Estimates only: a machine-learned model predicted what each named method would give, and no value below is a calculation or measurement. Some random noise has been added.

The entry for the Ta (110)/ZrO2-terminated BaZrO$_{3}$ (001) (cubic perovskite type) junction incorporating an amount of boron equivalent to 0.89 ML (remark: this method failed a lab check: a work of adhesion's change between two substrates) records the ML-estimated r2SCAN+rVV10 separation energy per unit area (after relaxation, impurity kept on the side that minimizes the energy) as 1.6 J/m².
This section concerns the Al (111)/AlF$_{3}$ (01$\bar{1}$2) (rhombohedral trifluoride type) interface after the addition of a sheet density of 9.0e14 sulfur atoms per cm² (remark: this method failed a lab check: a work of adhesion's change between two substrates), whose relaxed work of adhesion in ML-estimated r2SCAN+rVV10 is 0.58 J/m².
At the ML-estimated r²SCAN level, the work of adhesion (energy per area to part the interface into relaxed surfaces, leaving the impurity where the energy is lower) for TiN (001) on V$_{2}$C (110) (ζ-Fe2N type) with 7.3e14 atoms/cm² of sulfur trapped beneath the film (remark: not checked against measurements) is 0.7 J/m².
According to ML-estimated r²SCAN, the work of separation (relaxed, with the impurity staying on whichever surface gives the lower energy) for an overlayer of In (101) on ZrC (110) (rock salt type) with hydrogen at 1.00 monolayer coverage at the buried interface (remark: not checked against measurements) equals 0.7 J/m².
Evaluating the relaxed work of separation (cost per unit area of detaching the film, with the impurity on the more favourable face) for the Pd (111)-on-Hf-terminated SrHfO$_{3}$ (101) (orthorhombic perovskite type) interface carrying 3.0 atoms of chromium per square nanometre (remark: this method failed a lab check: a work of adhesion's change between two substrates) with ML-estimated r2SCAN+rVV10 gives 2.6 J/m².
If ML-estimated r²SCAN is used for the Na (110)-on-Sn-terminated Zr$_{2}$SnC (0001) (211 MAX type) interface carrying 5.6 atoms of oxygen per square nanometre (remark: not checked against measurements), the resulting work of adhesion (energy per area to part the interface into relaxed surfaces, leaving the impurity where the energy is lower) is 0.8 J/m².
